Estimates, from a fitted model

The ML-estimated refractive index of DyFe3Cl12 is close to 1.90.
Ag$_{15}$Br$_3$S$_{16}$P$_4$ (space group No. 220) is known to have a room-temperature ML-estimated refractive index of 2.53.
The material of interest, ScCoO$_3$ [No. 161], has an ML-estimated refractive index of 2.40.